Read every value below as a machine-learned estimate of what the stated method would give, not as a calculation or measurement. Some random noise has been added.

With the estimated r2SCAN+rVV10 functional, the relaxed separation work (lower of the values for leaving the impurity on the film or on the substrate) for the interface between Ag(111) and N-ended ε-Fe2N-type Ta2N(11-21) containing Cl at 11.8 atoms per nm² (remark: this method has passed no lab check, and failed one on pairs that react) works out to 1.5 J/m2.
The work of separation after relaxation that estimated r2SCAN assigns to X1 oxyorthosilicate-type La2SiO5(100) covered first with H at a coverage of 2/3 ML and then with Pb(111) (remark: not checked against measurements) is 0.0 J/m².
Based on estimated r2SCAN, the interfacial work of separation for wurtzite-type BeO(11-20) covered first with 4.9e14 atoms/cm² of C and then with Ga(010) (remark: not checked against measurements) is estimated at 0.1 J/m2.
Estimated r2SCAN predicts the bulk-to-interface transfer energy (dopant energy at the best interface site minus that in the semiconductor) for substitutional As at an interface site in the Ca/Si(001) stack (remark: an idealized interface) to be -2.1 eV.
What does estimated r2SCAN give for the dopant segregation energy (positive if the dopant prefers the semiconductor interior to every interface site) of the Ru interstitial at the interface of In on Si(110) (remark: an idealized interface)? -1.6 eV.
In the estimated r2SCAN description of a single Sb atom replacing Ge at the interface of RhSi on Ge(110) (remark: an idealized interface), the best-site segregation energy (interface minus semiconductor interior) is about -1.1 eV.
The estimated r2SCAN+rVV10 functional places the impurity-modified work of separation for an overlayer of Sn(100) on caesium chloride-type RuSi(110) with S at 1.06 monolayer coverage at the buried interface (remark: this method has passed no lab check, and failed one on pairs that react) at 0.9 J/m2.
Based on estimated r2SCAN, the interface segregation energy (lowest-energy interface site minus semiconductor bulk site) for Ir2Si on Ge(111) with interstitial Nb at the interface (remark: an idealized interface) is estimated at -2.9 eV.
The table lists the estimated r2SCAN work of separation (relaxed, with the impurity staying on whichever surface gives the lower energy) for the In(101)/Mo-ended cubic perovskite-type SrMoO3(001) stack with 1.4e15 atoms/cm² of B between the layers (remark: not checked against measurements) as 0.83 J/m2.
For bixbyite Y2O3 with the As_Y substitutional defect sitting right next to the C interstitial, the estimated HSE06 pair binding strength (energy by which the neutral pair lies below its separate neutral constituents) is 3.8 eV.
The short answer is that the estimated r2SCAN+rVV10 relaxed separation work (lower of the values for leaving the impurity on the film or on the substrate) for the RuAl(110)/tungsten carbide-type MoC(10-10) stack with Mg at a dose of 4.1e14 cm^-2 between the layers (remark: this method has passed no lab check, and failed one on pairs that react) is 2.3 J/m².
Evaluating the defect-defect binding energy for a complex of As at a site normally held by O and Sb at a site normally held by O at nearest-neighbour separation in quartz-type GeO2 (remark: all defects neutral) with estimated HSE06 gives 0.7 eV.
